ML estimates for known or invented materials

the cubic CsPbCl$_3$ (100)/orthorhombic BaTiO$_3$ (010) heterojunction was studied in ML-r2SCAN+rVV10 with HSE06 band edges, where its valence offset (film less substrate) equals 2.04 eV. Within ML-r2SCAN+rVV10 with HSE06 band edges, the tetragonal CaZnF$_4$ (112)/cubic CdSe (110) heterojunction is found to have a valence offset (film less substrate) of -4.06 eV. the tetragonal SnO$_2$ (100)/tetragonal ScVO$_4$ (101) heterojunction was studied in ML-r2SCAN+rVV10 with HSE06 band edges, where its valence offset (film less substrate) equals -0.53 eV. Aea2 Si2CN4(100) on R-3m CdCl2(0001) was studied in ML-r2SCAN+rVV10 with HSE06 band edges, where its valence offset (film less substrate) equals 1.31 eV. Within ML-r2SCAN+rVV10 with HSE06 band edges, the cubic BN (100)/orthorhombic BaMgF$_4$ (010) heterojunction is found to have a valence offset (film less substrate) of 4.94 eV. the cubic HgF$_2$ (111)/monoclinic Zn$_3$Mo$_2$O$_9$ (001) heterojunction was studied in ML-r2SCAN+rVV10 with HSE06 band edges, where its valence offset (film less substrate) equals -1.19 eV. Within ML-r2SCAN+rVV10 with HSE06 band edges, the hexagonal In$_2$Se$_3$ (10-10)/cubic ZnTe (100) heterojunction is found to have a valence offset (film less substrate) of -0.83 eV. Within ML-r2SCAN+rVV10 with HSE06 band edges, I4/mmm Bi2O2Se(101) on R-3m NaHoS2(10-14) (remark: 4f levels left out) is found to have a valence offset (film less substrate) of 0.23 eV. the cubic RbCaF$_3$ (110)/cubic CaF$_2$ (110) heterojunction, lattice match 2 was studied in ML-r2SCAN+rVV10 with HSE06 band edges, where its valence offset (film less substrate) equals 0.33 eV. Within ML-r2SCAN+rVV10 with HSE06 band edges, F-43m AlSb(110) on P-3m1 BaMg2Sb2(0001) is found to have a valence offset (film less substrate) of 0.07 eV. the hexagonal ZnO (11-20)/orthorhombic Sr$_2$GeSe$_4$ (010) heterojunction was studied in ML-r2SCAN+rVV10 with HSE06 band edges, where its valence offset (film less substrate) equals -0.93 eV. Within ML-r2SCAN+rVV10 with HSE06 band edges, I4/mmm CaO2(001) on P-3m1 Sm2O2S(0001) (remark: 4f levels left out) is found to have a valence offset (film less substrate) of -0.76 eV. the tetragonal AgInSe$_2$ (110)/cubic BaTe (100) heterojunction was studied in ML-r2SCAN+rVV10 with HSE06 band edges, where its valence offset (film less substrate) equals 0.01 eV. Within ML-r2SCAN+rVV10 with HSE06 band edges, the cubic MgO (100)/cubic InSb (110) heterojunction is found to have a valence offset (film less substrate) of -1.99 eV. F-43m AlSb(110) on P4/nmm CaHCl(001) was studied in ML-r2SCAN+rVV10 with HSE06 band edges, where its valence offset (film less substrate) equals 2.33 eV. the cubic ZnTe (110)/trigonal HfS$_2$ (0001) heterojunction was studied in ML-r2SCAN+rVV10 with HSE06 band edges, where its valence offset (film less substrate) equals 1.31 eV.